# ML estimates for real and hypothetical materials (not simulated directly)

[ML-r2SCAN] GaAs(001)/Zr2Rh interface: energy per unit interface area = -0.37 J/m2
[ML-r2SCAN] Si(001)/Pt5Ga3 interface, with S segregated at the interface: energy per unit interface area = -0.16 J/m2